| Compound | Space group | Case | Functional | Remark | Result |
|---|---|---|---|---|---|
| monoclinic B<sub>4</sub>C(010) on an orthorhombic Bi<sub>2</sub>TeO<sub>6</sub>(010) substrate | - | - | ML-r2SCAN+rVV10 | this method failed a lab check | work of separation W<sub>sep</sub> 4.05 J/m^2 |
| Mo(110) in contact with Sr-terminated cubic perovskite-type SrVO<sub>3</sub>(001) | - | - | ML-r2SCAN+rVV10 | this method failed a lab check | work of separation W<sub>sep</sub> 1.26 J/m^2 |
| orthorhombic Au<sub>2</sub>O<sub>3</sub>(010) on a rhombohedral Sb<sub>2</sub>Te<sub>3</sub>(0001) substrate | - | - | ML-r2SCAN+rVV10 | this method failed a lab check | work of separation W<sub>sep</sub> 1.31 J/m^2 |
| amorphous Co34Hf50B12P4 | - | - | ML-r²SCAN | a learned potential made the glass | formation energy relative to the pure elements -0.27 eV per atom |
| Sb2Te2S | R-3m | Te vacancy, in the growth that favours it most | ML-r2SCAN+rVV10 with HSE06 band edges | further charges may be stable | defect formation energy E^f for a mid-gap Fermi level 1.16 eV |
| Cu<sub>2</sub>InGaTe<sub>2</sub>Se<sub>2</sub> | C2, No. 5 | substitutional Mg impurity at the In site | ML-r2SCAN+rVV10 with HSE06 band edges | further charges may be stable | ε(-/0) − E<sub>v</sub> 0.03 eV |
| ZnMn11O16 | P3m1 | - | ML-HSE | - | high-frequency relative permittivity 5.02 |
| Pm-3m PrMg(110) on Imma Zn2SnO4(100) [spinel (110)] | - | - | ML-r2SCAN+rVV10 | this method failed a lab check | work of separation W<sub>sep</sub> 3.47 J/m^2 |
| AuAl<sub>2</sub>(111)/1L-HfSe<sub>2</sub> | - | - | ML-r2SCAN+rVV10 with HSE06 band edges | this method failed a lab check | φ<sub>Bn</sub> 0.21 eV |
| Na(110) in contact with fluorite-type CeO<sub>2</sub>(111) | - | - | ML-r2SCAN+rVV10 with HSE06 band edges | - | φ<sub>Bn</sub> 0.66 eV |
| Cs<sub>4</sub>BaHfZn<sub>3</sub>O<sub>8</sub> | P2<sub>1</sub>/c, No. 14 | - | ML-QSGW | - | predicted E<sub>gap</sub> 6.17 eV |
| CoOs on amorphous Al2O3 | - | - | ML-r²SCAN | a learned potential made the glass | work of separation W<sub>sep</sub> without relaxation 1.73 J/m^2 |